SrZrO3/PbHfO3 heterojunction (substrate: Ba0.5Sr0.5TiO3(001)) / an ML model of a dielectric-dependent hybrid with spin–orbit coupling (remark: this method failed a lab check) / CBO (PbHfO3 − SrZrO3) -1.59 eV
Ru (0001)/scheelite-type LiYF4 (112) interface / ML-r²SCAN+rVV10 (remark: this method failed a lab check) / interfacial cleavage energy 0.62 J/m²
KRaAsS4 [P21/m], Ra on S's site / ML-r²SCAN+rVV10 with HSE06 band edges (remark: further charges may be stable) / (+/0) thermodynamic transition level above the valence band edge 1.70 eV
a-GaNO4 deposited on GaN / ML-r²SCAN with hybrid band edges (remark: a learned potential made the glass; this method failed a lab check) / CBO (GaNO4 − GaN) 2.17 eV
amorphous Ni43H48Si9 / ML-r²SCAN (remark: a learned potential made the glass) / formation energy -0.11 eV atom⁻¹
Cmcm Fe3Al2Si4(010) on P-1 In4Sn3O12(001) / ML-r²SCAN+rVV10 (remark: this method failed a lab check) / work of separation (WoS) 2.97 J/m²
Ga0.875In0.125N/MgO heterojunction (substrate: Al0.5625Ga0.4375N(0001)) / ML-HSE06 with spin–orbit coupling (remark: this method failed a lab check) / VBO (In0.125Ga0.875N − MgO) 1.03 eV
WCu3Fe4O12 [Im-3], (100) surface, from the bulk band edges / ML-r²SCAN+U / ionization potential (IP) 6.56 eV
Pb(001) on Zr-ended SrZrO3(010) (orthorhombic perovskite structure) / ML-r²SCAN+rVV10 with HSE06 band edges / n-type barrier height 1.96 eV
strontium copper zinc oxide Sr2CuZnO4 [No. 123] / ML-HSE / ion-clamped dielectric constant 4.23
Ru (10-11)/single-layer antimonene / ML-r²SCAN+rVV10 / ideal work of separation (unrelaxed) 2.75 J/m²
gold aluminum silicide Au6AlSi [No. 5] / ML-r²SCAN / plasma frequency ωp 4.97 eV